Estimated by a model fitted to DFT

P6/mmm SrAg5(0001) on Fd-3m MgAl2O4(111)
functional: surrogate r2SCAN+rVV10
remark: this method failed a lab check: work of separation
work of separation per unit area: 2.3 J/m2

monoclinic Nb2Se3(10-1)/tetragonal Nb3Si(100) interface
functional: surrogate r2SCAN+rVV10
work of separation per unit area: 1.9 J/m2

rhombohedral NaErS2(10-14)/rock-salt LiH(100) interface
functional: surrogate r2SCAN+rVV10
work of separation per unit area: 0.5 J/m2

anti-ThCr2Si2-type Gd2BiO2(001)/hexagonal Hf5Ge3(10-10) interface
functional: surrogate r2SCAN+rVV10
work of separation per unit area: 2.8 J/m2

Pnna BiNbO4(100) on P63mc ZnO(11-20)
functional: surrogate r2SCAN+rVV10
work of separation per unit area: 1.5 J/m2

trigonal Co2AlSi2(11-20)/hexagonal Pt2Ge(10-10) interface
functional: surrogate r2SCAN+rVV10
work of separation per unit area: 3.5 J/m2

orthorhombic GeS(001)/β-In2S3(001) interface
functional: surrogate r2SCAN+rVV10
work of separation per unit area: 0.2 J/m2

rutile RuO2(100)/monoclinic Te2O5(100) interface
functional: surrogate r2SCAN+rVV10
remark: this method failed a lab check: work of separation
work of separation per unit area: 1.8 J/m2

orthorhombic TiSi(110)/orthorhombic LiB3O5(100) interface
functional: surrogate r2SCAN+rVV10
remark: this method failed a lab check: work of separation
work of separation per unit area: 1.1 J/m2

Sr(111) on top of Zr-terminated orthorhombic perovskite-structured SrZrO3(010)
functional: surrogate r2SCAN+rVV10
remark: this method failed a lab check: a work of adhesion's change between two substrates
interface separation energy: 1.2 J/m2

trigonal PtSe2(0001)/hexagonal ZnO(0001)A interface
functional: surrogate r2SCAN+rVV10
remark: this method failed a lab check: work of separation
work of separation per unit area: 0.7 J/m2

cubic ScAl3(110)/cubic FeRh(100) interface
functional: surrogate r2SCAN+rVV10
work of separation per unit area: 3.9 J/m2

C15 YPt2(111)/hexagonal Cd(0001) interface
functional: surrogate r2SCAN+rVV10
work of separation per unit area: 2.1 J/m2

orthorhombic Nb3B4(001)/rock-salt ThP(100) interface
functional: surrogate r2SCAN+rVV10
work of separation per unit area: 2.6 J/m2

AgMg(110) on LiF(110) (rock salt structure)
functional: surrogate r2SCAN+rVV10
remark: this method failed a lab check: a work of adhesion's change between two substrates
interface separation energy: 0.7 J/m2

cubic ZnS(110)/orthorhombic SiS2(010) interface
functional: surrogate r2SCAN+rVV10
work of separation per unit area: 0.2 J/m2

CaCu5-type YCo5(10-10)/fcc Ag(111) interface
functional: surrogate r2SCAN+rVV10
work of separation per unit area: 2.6 J/m2

tetragonal CdZnTe2(100) [zincblende (110)]/cubic Si(110) interface
functional: surrogate r2SCAN+rVV10
work of separation per unit area: 1.3 J/m2

hcp Os(0001)/hexagonal Tm(0001) interface
functional: surrogate r2SCAN+rVV10
work of separation per unit area: 4.4 J/m2

fcc Al(100)/α-CdP2(100) interface
functional: surrogate r2SCAN+rVV10
remark: this method failed a lab check: work of separation
work of separation per unit area: 0.9 J/m2

fcc Pd(110)/orthorhombic Pt2Ge3(201) interface
functional: surrogate r2SCAN+rVV10
work of separation per unit area: 3.9 J/m2

trigonal PtS2(0001)/rhombohedral Ba2PCl(0001) interface
functional: surrogate r2SCAN+rVV10
work of separation per unit area: 0.2 J/m2

cubic LaNi2(100)/body-centered tetragonal In(101) interface
functional: surrogate r2SCAN+rVV10
work of separation per unit area: 2.4 J/m2

hexagonal Sm(0001)/C15 NdMg2(111) interface
functional: surrogate r2SCAN+rVV10
work of separation per unit area: 2 J/m2